# ML estimates for materials that may not exist

## Th2SnO5 (P-1, #2)
ML-r2SCAN meta-GGA results
formation energy per atom: -3.3 eV atom⁻¹